## Mn9ScTa2 (space group R-3m, rhombohedral)
ML-DFT-r2SCAN results
optical dielectric constant (imaginary part, 633 nm): 26.0

## Ba3Sb2P4 (space group P21/m)
ML-DFT-r2SCAN results
optical dielectric constant (imaginary part, 633 nm): 8.1